Estimated by a model fitted to DFT

ML-r²SCAN+rVV10 predicts that hexagonal Ta2AlC (0001)/monoclinic Nb2Se (100) has a separation work of 3.3 J/m². ML-r²SCAN+rVV10 predicts that cubic ScSe (100)/tetragonal Cu2WS4 (001) (remark: this method failed a lab check: work of separation) has a separation work of 0.97 J/m². ML-r²SCAN+rVV10 gives orthorhombic Ag3Sn (021)/orthorhombic Hf3AlN (010) a separation work of 3.21 J/m². ML-r²SCAN+rVV10 gives hexagonal Co (10-10)/tetragonal LaOCl (001) (remark: this method failed a lab check: work of separation) a separation work of 0.61 J/m². ML-r²SCAN+rVV10 gives hexagonal YCu5 (0001)/tetragonal NaMgAs (001) (remark: this method failed a lab check: work of separation) a separation work of 0.93 J/m². ML-r²SCAN+rVV10 predicts that cubic Laves phase ScNi2 (110)/cubic YZn (110) has a separation work of 3.3 J/m². ML-r²SCAN+rVV10 predicts that a CoAl (110)/B-ended Ta2B (001) stack (remark: this method has passed no lab check, and failed one on pairs that react) has an ideal work of separation (W_sep) of 4.2 J/m². ML-r²SCAN+rVV10 predicts that trigonal SnSe2 (0001)/cubic ZnS (110) has a separation work of 0.21 J/m². ML-r²SCAN+rVV10 predicts that hexagonal Cr2AlC (0001)/hexagonal BN (0001) (remark: this method failed a lab check: work of separation) has a separation work of 0.98 J/m². ML-r²SCAN+rVV10 gives orthorhombic ZnGeN2 (100)/TiO2 (110) (P42/mnm) a separation work of 1.4 J/m². ML-r²SCAN+rVV10 gives Pnma HfSi(001) on Pnnm Zr2Se(110) a separation work of 3.32 J/m². ML-r²SCAN+rVV10 predicts that cubic AuZn (111)/hexagonal Pt2Si3 (0001) has a separation work of 2.33 J/m². ML-r²SCAN+rVV10 gives monoclinic La2SiO5 (100)/orthorhombic TlF3 (101) a separation work of 1.85 J/m². ML-r²SCAN+rVV10 gives cubic RbI (100)/trigonal SnS2 (0001) a separation work of 0.19 J/m². ML-r²SCAN+rVV10 gives a Zn (0001)/Si-ended Mo3Si (110) stack (remark: this method has passed no lab check, and failed one on pairs that react) an ideal work of separation (W_sep) of 1.88 J/m². ML-r²SCAN+rVV10 predicts that face-centered cubic Au (110)/cubic SrTl (100) has a separation work of 2.68 J/m². ML-r²SCAN+rVV10 predicts that cubic SrTiO3 (110)/cubic GaN (110) has a separation work of 1.67 J/m². ML-r²SCAN+rVV10 gives P63/mcm Hf5Ge3(10-11) on P-3m1 Ni2In3(0001) a separation work of 2.46 J/m². ML-r²SCAN+rVV10 predicts that t-ZrO2 (001)/ilmenite-type CaSnO3 (0001) has a separation work of 0.72 J/m². ML-r²SCAN+rVV10 predicts that pyrite-type PdSb2 (110)/cubic KCl (110) (remark: this method failed a lab check: work of separation) has a separation work of 0.47 J/m². ML-r²SCAN+rVV10 gives cubic Cu3TaSe4 (100)/tetragonal ZnP2 (001) a separation work of 0.61 J/m². ML-r²SCAN+rVV10 predicts that a Ta (110)/Y2SiO5 (−111) stack (remark: this method failed a lab check: a work of adhesion's change between two substrates) has an ideal work of separation (W_sep) of 1.58 J/m². ML-r²SCAN+rVV10 predicts that hexagonal PtSn (10-10)/trigonal ZrTe2 (0001) has a separation work of 0.55 J/m². ML-r²SCAN+rVV10 gives tetragonal FePt (001)/hexagonal Pd2Ge (10-10) a separation work of 3.82 J/m². ML-r²SCAN+rVV10 predicts that TiSi2 (001) (Fddd)/hexagonal Hf (10-11) has a separation work of 3.95 J/m². ML-r²SCAN+rVV10 predicts that monoclinic Pd7Se2 (001)/cubic MgAu (110) has a separation work of 2.29 J/m². ML-r²SCAN+rVV10 gives Fm-3m YH2(110) on Fm-3m Cu(111) a separation work of 1.96 J/m². ML-r²SCAN+rVV10 gives P6/mmm YB2(10-11) on P6422 TaSi2(0001) a separation work of 3.06 J/m². ML-r²SCAN+rVV10 predicts that tetragonal CuAl2 (110)/cubic InAs (111)A (remark: this method failed a lab check: work of separation) has a separation work of 1.55 J/m². ML-r²SCAN+rVV10 predicts that P-3m1 Co2AlSi2(0001) on I4/mcm W5Si3(110) has a separation work of 3.64 J/m². ML-r²SCAN+rVV10 gives cubic TaIr3 (100)/cubic HoTl (100) a separation work of 4.79 J/m². ML-r²SCAN+rVV10 gives a Li (110)/SnO2 (101) stack (remark: this method failed a lab check: a work of adhesion's change between two substrates) an ideal work of separation (W_sep) of 3.59 J/m².